Machine-learning estimates, not calculations

{"formula": "Sr (111) on ZrO2 (110) (polar orthorhombic hafnia structure)", "xc": "ML-estimated r²SCAN+rVV10", "remark": "this method failed a lab check: a work of adhesion's change between two substrates", "work of separation [J/m²]": 1.3}
{"formula": "Pm-3m NdCd(110) on Fm-3m Co2FeAl(100)", "xc": "ML-estimated r²SCAN+rVV10", "work of separation [J/m²]": 3.2}
{"formula": "C15 ZrW2 (110) covered by cubic Pd3Sn (110)", "xc": "ML-estimated r²SCAN+rVV10", "work of separation [J/m²]": 5.2}
{"formula": "cubic HoTl (110) covered by bcc W (100)", "xc": "ML-estimated r²SCAN+rVV10", "work of separation [J/m²]": 3.7}
{"formula": "Ce (111) on VC (110) (rock salt structure)", "xc": "ML-estimated r²SCAN+rVV10", "remark": "this method has passed no lab check, and failed one on pairs that react", "work of separation [J/m²]": 4.4}
{"formula": "tetragonal CdSnAs2 (100) covered by orthorhombic FeSe2 (101)", "xc": "ML-estimated r²SCAN+rVV10", "work of separation [J/m²]": 0.8}
{"formula": "tetragonal FePt (001) covered by orthorhombic NbB (010)", "xc": "ML-estimated r²SCAN+rVV10", "work of separation [J/m²]": 4.4}
{"formula": "Fm-3m ScB12(111) on P6/mmm SrPd5(11-21)", "xc": "ML-estimated r²SCAN+rVV10", "work of separation [J/m²]": 3.6}
{"formula": "L12 VIr3 (110) covered by hexagonal La (0001)", "xc": "ML-estimated r²SCAN+rVV10", "work of separation [J/m²]": 4.4}
{"formula": "R-3m LiCoO2(10-14) on Pm-3m PbTiO3(100)", "xc": "ML-estimated r²SCAN+rVV10", "work of separation [J/m²]": 2.4}
{"formula": "orthorhombic Ru5Si3 (010) covered by orthorhombic VB (010)", "xc": "ML-estimated r²SCAN+rVV10", "work of separation [J/m²]": 5}
{"formula": "F-43m YNiSb(110) on F-43m ZnSe(110)", "xc": "ML-estimated r²SCAN+rVV10", "work of separation [J/m²]": 1.1}
{"formula": "rhombohedral MnTiO3 (01-12) covered by rhombohedral Ga2O3 (01-12)", "xc": "ML-estimated r²SCAN+rVV10", "work of separation [J/m²]": 3}
{"formula": "orthorhombic ZrSi (010) covered by orthorhombic RuB2 (110)", "xc": "ML-estimated r²SCAN+rVV10", "work of separation [J/m²]": 3.4}
{"formula": "Cmcm TiSi2(001) on I4/mmm TiH2(101)", "xc": "ML-estimated r²SCAN+rVV10", "work of separation [J/m²]": 2.3}
{"formula": "P4/nmm PaAs2(001) on Fm-3m LaTe(100)", "xc": "ML-estimated r²SCAN+rVV10", "work of separation [J/m²]": 1.1}
{"formula": "cubic CaS (100) covered by rhombohedral PdCoO2 (01-15)", "xc": "ML-estimated r²SCAN+rVV10", "remark": "this method failed a lab check: work of separation", "work of separation [J/m²]": 1.1}
{"formula": "cubic HfRu (100) covered by monoclinic Ni3Sn4 (001)", "xc": "ML-estimated r²SCAN+rVV10", "work of separation [J/m²]": 3.5}
{"formula": "Ti (0001) on Na2O (110) (antifluorite structure)", "xc": "ML-estimated r²SCAN+rVV10", "remark": "this method failed a lab check: a work of adhesion's change between two substrates", "work of separation [J/m²]": 2}
{"formula": "Pm-3m NdZn(110) on Fm-3m Au(100)", "xc": "ML-estimated r²SCAN+rVV10", "work of separation [J/m²]": 2.9}
{"formula": "Fd-3m ZrW2(111) on Pm-3m ScRh3(111)", "xc": "ML-estimated r²SCAN+rVV10", "work of separation [J/m²]": 5.4}
{"formula": "Sn (100) on Ta-terminated Ta2N (10−11) (ε-Fe2N structure)", "xc": "ML-estimated r²SCAN+rVV10", "remark": "this method has passed no lab check, and failed one on pairs that react", "work of separation [J/m²]": 3.2}
{"formula": "pyrite-type RuTe2 (111) covered by α-Ga (001)", "xc": "ML-estimated r²SCAN+rVV10", "remark": "this method failed a lab check: work of separation", "work of separation [J/m²]": 1.8}
{"formula": "trigonal TiSe2 (0001) covered by bcc V (110)", "xc": "ML-estimated r²SCAN+rVV10", "work of separation [J/m²]": 2.4}
{"formula": "Fm-3m Ag(100) on I4mm Pb2ZrTiO6(110) [perovskite (100)]", "xc": "ML-estimated r²SCAN+rVV10", "remark": "this method failed a lab check: work of separation", "work of separation [J/m²]": 1.1}
{"formula": "rhombohedral Ba2BiSbO6 (11-20) covered by cubic TiCoSb (110)", "xc": "ML-estimated r²SCAN+rVV10", "work of separation [J/m²]": 2.1}
{"formula": "monoclinic LaNbO4 (110) covered by tetragonal PtS (101)", "xc": "ML-estimated r²SCAN+rVV10", "work of separation [J/m²]": 0.7}
{"formula": "rhombohedral Pd20Te7 (11-20) covered by hexagonal Ru (10-11)", "xc": "ML-estimated r²SCAN+rVV10", "work of separation [J/m²]": 3.5}
{"formula": "R-3m LiPb(10-11) on C2/m CoGe(110)", "xc": "ML-estimated r²SCAN+rVV10", "work of separation [J/m²]": 1.8}
{"formula": "hexagonal CuAlO2 (10-10) covered by orthorhombic SrNbO3 (010)", "xc": "ML-estimated r²SCAN+rVV10", "remark": "this method failed a lab check: work of separation", "work of separation [J/m²]": 1.2}
{"formula": "orthorhombic AlGaN2 (110) [wurtzite (10-10)] covered by hexagonal Ta3AlC2 (0001)", "xc": "ML-estimated r²SCAN+rVV10", "remark": "this method failed a lab check: work of separation", "work of separation [J/m²]": 3.9}
{"formula": "fluorite-type PrH2 (110) covered by orthorhombic FeB (210)", "xc": "ML-estimated r²SCAN+rVV10", "work of separation [J/m²]": 2}